ML estimates (not simulated directly).

[ML-r2SCAN] orthorhombic NiPt2O5 (nickel platinum oxide) (space group Cmcm), at a temperature of 300 K: lattice thermal conductivity = 32.2 W/(m K)
[ML-r2SCAN+rVV10] amorphous Ti0.62Al0.38O1.81 (remark: a learned potential made the glass): mean coordination of the cations = 5.29